# Values estimated by a neural network for known or invented materials

## platinum(001) on a magnesium titanate (10−14) (ilmenite structure) substrate
ML-r2SCAN+rVV10 results
remark: this method failed a lab check
interface separation energy: 1.1 J/m2